Surrogate-model predictions

Crystal & System & Functional & Remark & Transition level above valence band (+6/+5) [eV] \\
\hline
monoclinic HfO2 & Se at a site normally held by O and a single N interstitial side by side & surrogate HSE06 & shallow levels aren't counted & 0.6 \\